Estimated by a model fitted to DFT

- film of hexagonal trititanium aluminide (0001) on hexagonal molybdenum mononitride (11-20): estimated r2SCAN+rVV10 interfacial work of separation 5.44 J m-2
- film of cubic VTc(100) on cubic hafnium carbide (100): estimated r2SCAN+rVV10 interfacial work of separation 3.95 J m-2
- film of hexagonal tungsten mononitride (0001) on cubic Cu₃Au(110): estimated r2SCAN+rVV10 interfacial work of separation 4.04 J m-2
- film of cubic iron(100) on cubic copper(111): estimated r2SCAN+rVV10 interfacial work of separation 3.18 J m-2
- film of tetragonal V₃B₂(110) on cubic barium stannate (110): estimated r2SCAN+rVV10 (remark: this method failed a lab check: work of separation) interfacial work of separation 3.96 J m-2
- film of tetragonal Si₃Ge(112) [diamond structure (110)] on monoclinic gallium(III) selenide (010): estimated r2SCAN+rVV10 interfacial work of separation 1.7 J m-2
- P4/mmm CuAu(001) on Fm-3m Pd(111): estimated r2SCAN+rVV10 interfacial work of separation 3.92 J m-2
- film of cubic YZn(110) on orthorhombic aluminum tetraoxycarbide (110): estimated r2SCAN+rVV10 (remark: this method failed a lab check: work of separation) interfacial work of separation 1.6 J m-2
- antimony(0001)/calcium oxide (110) interface: estimated r2SCAN+rVV10 (remark: this method failed a lab check: a work of adhesion's change between two substrates) interfacial work of separation 0.65 J m-2
- P42/mnm SnO2(100) on P-3m1 MgCl2(0001): estimated r2SCAN+rVV10 interfacial work of separation 0.22 J m-2
- film of tetragonal niobium arsenide (001) on tetragonal titanium trialuminide (101): estimated r2SCAN+rVV10 interfacial work of separation 4.31 J m-2
- cadmium(0001)/lithium gallate (100) interface: estimated r2SCAN+rVV10 (remark: this method failed a lab check: a work of adhesion's change between two substrates) interfacial work of separation 1.12 J m-2
- film of tetragonal V₈N(100) on tetragonal silver aluminum sulfide (101): estimated r2SCAN+rVV10 (remark: this method failed a lab check: work of separation) interfacial work of separation 2.64 J m-2
- P-3m1 Ba5Nb4O15(0001) on Fm-3m Li2O(111): estimated r2SCAN+rVV10 interfacial work of separation 0.71 J m-2
- film of tetragonal magnesium germanium arsenide (110) on tetragonal thorium tetrachloride (101): estimated r2SCAN+rVV10 interfacial work of separation 0.41 J m-2
- film of tetragonal hafnium oxide (101) on tetragonal Ag₂BaGeS₄(110): estimated r2SCAN+rVV10 interfacial work of separation 0.63 J m-2
- nickel monoaluminide (110)/B-terminated scandium diboride (11−21) interface: estimated r2SCAN+rVV10 (remark: this method has passed no lab check, and failed one on pairs that react) interfacial work of separation 3.52 J m-2
- film of cubic scandium antimonide (100) on cubic ruthenium ditelluride (100): estimated r2SCAN+rVV10 (remark: this method failed a lab check: work of separation) interfacial work of separation 0.63 J m-2
- film of hexagonal niobium disilicide (10-10) on cubic iron(110): estimated r2SCAN+rVV10 interfacial work of separation 4 J m-2
- Pm-3n Nb3Sn(100) on Fm-3m NaH(100): estimated r2SCAN+rVV10 (remark: this method failed a lab check: work of separation) interfacial work of separation 1.12 J m-2
- film of trigonal silicon ditelluride (0001) on orthorhombic tantalum monoboride (001): estimated r2SCAN+rVV10 interfacial work of separation 2.2 J m-2
- film of orthorhombic tungsten diphosphide (111) on hexagonal calcium monophosphide (10-10): estimated r2SCAN+rVV10 (remark: this method failed a lab check: work of separation) interfacial work of separation 1.8 J m-2
- film of cubic LaRu₂(110) on cubic YMg(110): estimated r2SCAN+rVV10 interfacial work of separation 2.92 J m-2
- film of tetragonal zirconium silicon selenide (001) on cubic potassium iodide (100): estimated r2SCAN+rVV10 (remark: this method failed a lab check: work of separation) interfacial work of separation 0.27 J m-2